Surrogate-model predictions for known or invented materials (not first-principles results)

Calculations on Nb on Y's site in Ba2YNbO6 in P21/c with ML-HSE06 (remark: further charges may be stable) yield an Ec − ε(0/+) of 0.59 eV.

With ML-DD-RSH-CAM, we obtain for Sn vacancy in Sn12H12I2SrN2O2 in P-1 (remark: further charges may be stable) an Ec − ε(0/+) of 1.64 eV.

With ML-r2SCAN with HSE06 band edges, we obtain for an interstitial hydrogen atom (H_i) in InFeZr in F-43m, cubic (remark: further charges may be stable) an Ec − ε(0/+) of 0.21 eV.

With ML-DD-RSH-CAM, we obtain for Hf on Sc's site in YSc3Se6 in P21/m (remark: further charges may be stable) an Ec − ε(0/+) of 0.00 eV.

With ML-r2SCAN with HSE06 band edges, we obtain for substitutional gadolinium on the calcium site (GdCa) in AgCaSb in Pnma, orthorhombic (remark: further charges may be stable; 4f levels left out) an Ec − ε(0/+) of 0.03 eV.

Calculations on an oxygen self-interstitial (O_i) in Fe2Na14O9 in P-3, trigonal with ML-r2SCAN with HSE06 band edges (remark: further charges may be stable) yield an Ec − ε(0/+) of 2.18 eV.

With ML-HSE06, we obtain for substitutional iron on the gallium site (FeGa) in Ga2GeO5 in Cmcm, orthorhombic (remark: further charges may be stable) an Ec − ε(0/+) of 3.30 eV.

Calculations on substitutional fluorine on the oxygen site (FO) in Na3SbO3 in I-43m, cubic with ML-r2SCAN with HSE06 band edges (remark: further charges may be stable) yield an Ec − ε(0/+) of 2.16 eV.

With ML-HSE06, we obtain for a mercury antisite on the tellurium site (HgTe) in HgBeTe2 in I-42d, tetragonal (remark: further charges may be stable) an Ec − ε(0/+) of 0.98 eV.

With ML-r2SCAN with HSE06 band edges, we obtain for Zr on Y's site in YTaO4 in C2/c (remark: further charges may be stable) an Ec − ε(0/+) of 0.87 eV.

With ML-HSE06, we obtain for a zinc antisite on the sulfur site (ZnS) in lithium zinc thiophosphate (LiZnPS4) in R-3m, rhombohedral (remark: further charges may be stable) an Ec − ε(0/+) of 1.86 eV.

Calculations on Se on La's site in La2Se3 in C2/m with ML-DD-RSH-CAM (remark: further charges may be stable) yield an Ec − ε(0/+) of 1.55 eV.